Estimated by a model fitted to DFT

Within ML-HSE06, a complex of the Li_i defect and the Ta-on-Hf substitution at nearest-neighbour separation in HfO2 [Pca21] is found to have a binding energy of the pair in charge state -3 of 1.53 eV.
Al in place of one Si atom paired with Be in place of one Si atom in 3C-SiC was studied in ML-estimated HSE06, where its association energy for Al_Si(-1) + Be_Si(-1) → Al_Si–Be_Si(-2) equals -0.39 eV.
Within ML-predicted HSE06, a S atom occupying a Si site next to a F_i interstitial in diamond cubic Si is found to have a binding energy for E_F pinned at mid-gap of 1.53 eV.
Interstitial Cl beside C replacing an Al atom in α-Al2O3 [R-3c] was studied in estimated HSE06 (remark: shallow levels aren't counted), where its energy of the -3/-4 transition below the conduction band bottom equals 1.29 eV.